Approximate values from a learned model for materials that may not exist (not first-principles results).

Task: estimate the ML-DD-RSH-CAM result for Al on Si's site in SiSeS (space group Cmmm) (remark: further charges may be stable).
Answer: transition level above valence band (0/-1) 1.06 eV

Task: estimate the ML-r2SCAN+rVV10 with HSE06 band edges result for a Sb_{Se} center in LiTlAgInSe4 (space group I-4) (remark: further charges may be stable).
Answer: transition level above valence band (0/-1) 0.87 eV